Surrogate-model predictions

monoclinic HfO2, F_O-La_Hf pair / estimated HSE06 / binding energy associated with F_O(+1) + La_Hf(0) → F_O–La_Hf(+1) 0.33 eV
4H-SiC, complex of a Sc atom occupying a C site and Sc at a Si site / ML-estimated HSE06 / Fermi-level-dependent binding energy at the conduction band's bottom -0.32 eV
θ-Al2O3 (C2/m), La on Al's site next to Mg on Al's site / surrogate HSE06 / energy gain upon La_Al(0) + Mg_Al(-1) → La_Al–Mg_Al(-1) 0.09 eV
wurtzite GaN, first-neighbour pair formed by one Sn atom in place of a host Ga atom and interstitial Li / ML-estimated HSE06 / energy released by the reaction Sn_Ga(+1) + Li_i(+1) → Sn_Ga–Li_i(+2) -0.45 eV